crystal  symmetry  theory  plasma frequency ωp [eV]
Ti₃Ir₄Al₈  R3̄  ML-r2SCAN  1.99
NbMoMn₃P₅  P2₁/m  ML-r2SCAN+rVV10  2.09
Fe₆CoPt  P4/mmm  ML-r2SCAN  5.80
NbPt₂  Immm  ML-r2SCAN  6.24